1. AlCs<sub>5</sub>Se<sub>4</sub> (012) (P2<sub>1</sub>/m): ML-r2SCAN+rVV10 surface energy γ 0.2 J m-2
2. C<sub>3</sub>MoRe<sub>4</sub> (11-20) (P3m1): ML-r2SCAN surface energy γ 3.7 J m-2